Surrogate-model predictions

Calculations on a complex of a single Mn interstitial and the Ga_Zn substitutional defect at nearest-neighbour separation in wurtzite ZnO with ML-HSE06 yield a binding energy (Fermi level at the conduction band's bottom) of 0.09 eV.

Calculations on the P_Si substitutional defect and substitutional Re on the Si site side by side in β-Si3N4 with estimated HSE06 yield a Fermi-level-dependent binding energy at the valence band's top of -1.18 eV.

Calculations on the 1NN complex of a vacant Si site with interstitial Co in Si-I with estimated HSE06 yield a charge-neutral pair binding energy of 2.11 eV.

Calculations on one F atom in an interstitial position next to La occupying one Ge site in hexagonal GeO2 with ML-estimated HSE06 yield a binding energy of the complex formed via La_Ge(+1) + F_i(0) → La_Ge–F_i(+1) of 1.6 eV.

With ML-HSE06, we obtain for Be on Ti's site next to Ga on Ti's site in rutile TiO2 a pair binding energy (Be_Ti(+1) + Ga_Ti(-1) → Be_Ti–Ga_Ti(0)) of 0.5 eV.

With surrogate HSE06, we obtain for the N interstitial directly beside an empty Ti lattice site in tetragonal SrTiO3 (I4/mcm) an energy released by the reaction v_Ti(-4) + N_i(+2) → v_Ti–N_i(-2) of 1.92 eV.

With surrogate HSE06, we obtain for a complex of a Se atom occupying an O site and a Ta atom occupying a Zr site in HfZrO4 (Pc) (an ordered alloy) a binding energy (attraction positive) for Se_O(+4) + Ta_Zr(+1) → Se_O–Ta_Zr(+5) of -0.35 eV.

With estimated HSE06, we obtain for a nearest-neighbor pair of I replacing an O atom and Ca substituting for Al in alpha-Al2O3 a binding energy (Fermi level at mid-gap) of 1.05 eV.

Calculations on a complex of substitutional fluorine on the oxygen sublattice and selenium in place of one oxygen atom in Si2N2O (Cmc21) with surrogate HSE06 yield a pair binding energy (F_O(-1) + Se_O(0) → F_O–Se_O(-1)) of 0.48 eV.

With ML-HSE06, we obtain for a single N atom replacing P in the first coordination shell of the V_P defect in zinc-blende InP (F-43m) a binding energy (positive if they attract) (N_P(0) + v_P(+3) → N_P–v_P(+3)) of 0.13 eV.

With ML-estimated HSE06, we obtain for the nearest-neighbour pair of substitutional F on the O site and one Co atom in an interstitial position in monoclinic ZrO2 (P21/c) a pair binding energy at total charge +2 of -0.13 eV.

With ML-predicted HSE06, we obtain for the Re_Ga substitutional defect in the first coordination shell of the Be interstitial in β-Ga2O3 an energy lowering upon pairing, Re_Ga(0) + Be_i(+2) → Re_Ga–Be_i(+2) of 0.21 eV.

Calculations on Na on Ge's site next to interstitial Cu in diamond-cubic Ge with surrogate HSE06 yield a binding energy, neutral complex from neutral partners of 1.71 eV.

With ML-predicted HSE06, we obtain for the Be-on-Ga substitution and Si at a site normally held by In on neighbouring sites in crystalline InGaZnO4, with Ga and Zn ordered in rows a binding energy of the neutral pair of 2.6 eV.

With ML-predicted HSE06, we obtain for one C atom in place of a host Al atom as a nearest neighbour of the Ge_Al substitutional defect in wurtzite AlN (P63mc) a complex binding energy, C_Al(-1) + Ge_Al(-1) → C_Al–Ge_Al(-2) of 1.75 eV.

With ML-estimated HSE06, we obtain for a nearest-neighbor pair of interstitial Cl and a Hf_Zr substitution in zircon, ZrSiO4 a binding energy (positive if they attract) (Hf_Zr(0) + Cl_i(+2) → Hf_Zr–Cl_i(+2)) of 0.28 eV.

With estimated HSE06, we obtain for a nearest-neighbor pair of substitutional yttrium on the boron sublattice and chlorine in place of one nitrogen atom in hexagonal BN a binding energy (positive if they attract) (Cl_N(-1) + Y_B(-1) → Cl_N–Y_B(-2)) of 1.98 eV.

Calculations on cadmium on the gallium site next to a N_i interstitial in wurtzite GaN with ML-HSE06 yield a pair binding energy (Cd_Ga(0) + N_i(+2) → Cd_Ga–N_i(+2)) of 1.79 eV.

Calculations on a single Mg atom replacing Si immediately neighbouring the Be-on-C substitution in 4H-SiC (P63mc) with ML-HSE06 yield a binding energy at E_F = the conduction band's bottom of -2.44 eV.

Calculations on the H_i defect with the Co interstitial as its nearest neighbour in bixbyite In2O3 (Ia-3) with surrogate HSE06 yield a binding energy when E_F lies at mid-gap of -0.61 eV.

Calculations on Hf in place of one O atom paired with substitutional Mn on the Hf sublattice in hafnon, HfSiO4 with estimated HSE06 yield a stabilization energy of the pair in Hf_O(-1) + Mn_Hf(-2) → Hf_O–Mn_Hf(-3) of 1.55 eV.

With surrogate HSE06, we obtain for Mg on the Cu sublattice adjacent to Si occupying one Cu site in cuprite Cu2O a binding energy, neutral complex from neutral partners of 0.83 eV.

With ML-estimated HSE06, we obtain for a complex of chlorine replacing an oxygen atom and interstitial chromium in rhombohedral LaAlO3 a binding energy when E_F lies at mid-gap of 0 eV.

Calculations on calcium in place of one hafnium atom next to interstitial carbon in polar orthorhombic HfO2 with estimated HSE06 yield a pair binding energy for a Fermi level at mid-gap of 2.24 eV.